| Compound | Space group | Method | Bulk modulus B0 [GPa] |
|---|---|---|---|
| Mo3 N2 | R-3m | ML-r2SCAN | 340 |
| Mn1 O6 Sb2 Ti1 | P21/c | ML-r2SCAN+U | 85 |